Estimated by a model fitted to DFT

Calculations on a NbAs(103)/Ti6Ge5(010) junction with estimated r²SCAN+rVV10 yield a work per unit area to separate the interface into two free surfaces of 2.57 J/m^2.

With estimated r²SCAN+rVV10, we obtain for a MgTe(10-10)/Mg2Ge(111) junction a work per unit area to separate the interface into two free surfaces of 0.82 J/m^2.

Calculations on a NiSi2(110)/RuO2(110) junction with estimated r²SCAN+rVV10 yield a work per unit area to separate the interface into two free surfaces of 2.43 J/m^2.

Calculations on an AgInTe2(110)/Na3OCl(110) junction with estimated r²SCAN+rVV10 yield a work per unit area to separate the interface into two free surfaces of 0.83 J/m^2.

With estimated r²SCAN+rVV10, we obtain for a MgO2H2(0001)/ZnSiO3(100) junction a work per unit area to separate the interface into two free surfaces of 1.02 J/m^2.

Calculations on a TaNi3(001)/WSi2(101) junction with estimated r²SCAN+rVV10 yield a work per unit area to separate the interface into two free surfaces of 4.47 J/m^2.

Calculations on Re(0001) on SiC(10−10) (4H structure) with estimated r²SCAN+rVV10 (remark: this method failed its lab check) yield a reversible work per unit area to separate the interface into two free surfaces of 3.62 J/m^2.

Calculations on a NdPt2(111)/Mo5Si3(110) junction with estimated r²SCAN+rVV10 yield a work per unit area to separate the interface into two free surfaces of 3.52 J/m^2.

Calculations on a hexagonal Co(10-10)/TiSi2(010) [Cmcm] junction with estimated r²SCAN+rVV10 yield a work per unit area to separate the interface into two free surfaces of 4.6 J/m^2.

Calculations on a Li3Sb(100)/Rb2HgO2(001) junction with estimated r²SCAN+rVV10 yield a work per unit area to separate the interface into two free surfaces of 0.87 J/m^2.

Calculations on a HoMg(100)/TaB2(0001) junction with estimated r²SCAN+rVV10 yield a work per unit area to separate the interface into two free surfaces of 4.02 J/m^2.

Calculations on an AlInP2(001) [zincblende (100)]/RuTe2(100) junction with estimated r²SCAN+rVV10 yield a work per unit area to separate the interface into two free surfaces of 0.69 J/m^2.

Calculations on a Sn(110)/Xe(111) junction with estimated r²SCAN+rVV10 (remark: this method failed a lab check: work of separation) yield a work per unit area to separate the interface into two free surfaces of 0.18 J/m^2.

With estimated r²SCAN+rVV10, we obtain for a PrMg2(110)/cubic C(110) junction (remark: this method failed a lab check: work of separation) a work per unit area to separate the interface into two free surfaces of 3.55 J/m^2.

Calculations on Fm-3m BaS(100) on P3121 Te(10-10) with estimated r²SCAN+rVV10 yield a work per unit area to separate the interface into two free surfaces of 0.39 J/m^2.

Calculations on a FeNi3(100)/AuZn(100) junction with estimated r²SCAN+rVV10 yield a work per unit area to separate the interface into two free surfaces of 3.72 J/m^2.

Calculations on R-3m SmSI(0001) on I41/a BaWO4(001) with estimated r²SCAN+rVV10 yield a work per unit area to separate the interface into two free surfaces of 0.25 J/m^2.

Calculations on Fm-3m Cu(110) on F-43m GaSb(110) with estimated r²SCAN+rVV10 (remark: this method failed a lab check: work of separation) yield a work per unit area to separate the interface into two free surfaces of 2.13 J/m^2.

With estimated r²SCAN+rVV10, we obtain for a TaIr3(100)/WN(10-12) junction a work per unit area to separate the interface into two free surfaces of 6.07 J/m^2.

Calculations on a LaPt2(111)/YPt3(100) junction with estimated r²SCAN+rVV10 yield a work per unit area to separate the interface into two free surfaces of 4.11 J/m^2.

With estimated r²SCAN+rVV10, we obtain for a TiAl(101)/ScNbO4(110) junction (remark: this method failed a lab check: work of separation) a work per unit area to separate the interface into two free surfaces of 1.6 J/m^2.

With estimated r²SCAN+rVV10, we obtain for a FePt(001)/PtAs2(100) junction (remark: this method failed a lab check: work of separation) a work per unit area to separate the interface into two free surfaces of 3.07 J/m^2.

Calculations on an InPO4(011)/AlN(11-20) junction with estimated r²SCAN+rVV10 yield a work per unit area to separate the interface into two free surfaces of 1.49 J/m^2.

With estimated r²SCAN+rVV10, we obtain for an Ir(100)/PdSe2(001) junction (remark: this method failed a lab check: work of separation) a work per unit area to separate the interface into two free surfaces of 2.2 J/m^2.

Calculations on a Zr3Te(101)/InN(11-20) junction with estimated r²SCAN+rVV10 (remark: this method failed a lab check: work of separation) yield a work per unit area to separate the interface into two free surfaces of 2.75 J/m^2.

With estimated r²SCAN+rVV10, we obtain for a Ti3Se4(11-20)/InN(10-10) junction (remark: this method failed a lab check: work of separation) a work per unit area to separate the interface into two free surfaces of 0.95 J/m^2.